compound; space group; case; functional; result
CrIr5Ti2; Pbam; (120) surface plane; ML-r2SCAN meta-GGA; adsorption energy of F by r2SCAN -1.55 eV
GeZn15; P-6m2; (11-21) surface plane; an ML model of the study of adsorption in HSE06 (starting from r2SCAN's structures); adsorption energy of CO by HSE06 -0.22 eV
Al5GaNi2Ti5W; P63/mmc; (10-13) surface plane; ML-RPBE; adsorption energy of N by RPBE -2.22 eV
Ca4InIr; C2/c; (11-1) surface plane; ML-BEEF-vdW, on RPBE's structures; adsorption energy of CO by BEEF-vdW -1.64 eV
BaMn3Te2; C2/m; (42-1) surface plane; an ML model of the study of adsorption in HSE06 (starting from r2SCAN's structures); adsorption energy of H by HSE06 -0.12 eV
BO12Sc7; P-1; (110) surface plane; an ML model of the study of adsorption in HSE06+D4 (starting from r2SCAN's structures); adsorption energy of O by HSE06+D4 2.42 eV
IrNiRuSc2Si; P4mm; (110) surface plane; ML-RPBE; adsorption energy of H by RPBE -0.94 eV
CaPd4Sb2; P42/mnm; (201) surface; ML-RPBE; adsorption energy of H by RPBE -0.24 eV
UTaC2; R-3m; (0001) surface; an ML model of the study of adsorption in HSE06+D4 (starting from r2SCAN's structures); adsorption energy of O by HSE06+D4 -2.72 eV
Ir2Si3; C2/m; (310) surface; ML-r2SCAN meta-GGA; adsorption energy of H by r2SCAN -0.62 eV
Ni7SbTe; I4mm; (100) surface plane; an ML model of the study of adsorption in HSE06+D4 (starting from r2SCAN+rVV10's structures); adsorption energy of H by HSE06+D4 -0.86 eV
Fe11S5; Pm-3m; (110) surface plane; an ML model of the study of adsorption in HSE06+D4 (starting from r2SCAN's structures); adsorption energy of O by HSE06+D4 -0.32 eV
InMo3O6; P-62m; (0001) surface plane; an ML model of the study of adsorption in HSE06 (starting from r2SCAN's structures); adsorption energy of O by HSE06 2.33 eV
IrTiZr; I4/mmm; (112) surface plane; an ML model of the study of adsorption in HSE06 (starting from r2SCAN's structures); adsorption energy of N by HSE06 -2.76 eV
Ce2O6Sn; Immm; (110) surface plane; ML-RPBE; adsorption energy of COOH by RPBE -0.08 eV
BSi2Zr6; P-62m; (0001) surface plane; ML-RPBE; adsorption energy of S by RPBE -3.78 eV